Estimated by a model fitted to DFT

Compound & Theory & Remark & Ideal work of separation [J m⁻²] \\
\hline
R3m BaTiO3(11-20) on R-3m RbErS2(10-14) & ML-predicted r²SCAN+rVV10 & - & 0.81 \\
hexagonal YB2 (11-20)/orthorhombic CaZrO3 (100) & ML-predicted r²SCAN+rVV10 & this method failed a lab check: work of separation & 2.26 \\
P-6m2 NbN(10-11) on Cmcm Y3Ge4(001) & ML-predicted r²SCAN+rVV10 & - & 3.1 \\
Cd (0001) on a ruthenium diboride-type RuB2 (210) substrate & ML-predicted r²SCAN+rVV10 & this method has passed no lab check, and failed one on pairs that react & 1.92 \\
anti-ThCr2Si2-type Gd2BiO2 (001)/tetragonal CoPt (001) & ML-predicted r²SCAN+rVV10 & - & 3.64 \\
trigonal SiTe2 (0001)/tetragonal ZnP2 (001) & ML-predicted r²SCAN+rVV10 & this method failed a lab check: work of separation & 0.45 \\
tetragonal TiAl3 (101)/layered LiNbO2 (0001) & ML-predicted r²SCAN+rVV10 & this method failed a lab check: work of separation & 0.93 \\
rock-salt LaBi (100)/hexagonal BaNiO3 (11-20) & ML-predicted r²SCAN+rVV10 & this method failed a lab check: work of separation & 1.61 \\